Properties predicted by machine learning (not simulated directly)

[ML-r2SCAN meta-GGA] EuPt3Cr7 in P63/mmc: highest plasma frequency ωp in any direction = 2.4 eV
[ML-r2SCAN meta-GGA] Al2CoGaPd2Ti2 in P-4m2 (remark: probably metallic, and in good metals electrons carry most of the heat): κph,min = 1.1 W m⁻¹ K⁻¹
[ML-r2SCAN meta-GGA] Hf5Pd11 in P4mm: E_coh (SOC) = 5.6 eV/atom
[ML-r2SCAN meta-GGA] Ca3RuSi3Sr in Pmm2: speed of sound (transverse waves) = 2.9 km s⁻¹